Values estimated by a neural network for possibly hypothetical materials:

| Formula | Functional | Remark | Electron barrier [eV] |
|---|---|---|---|
| fcc Au(100) contact to tetragonal CdSnP2(110) | ML-r²SCAN+rVV10 with HSE06 band edges | this method failed a lab check | 0.41 |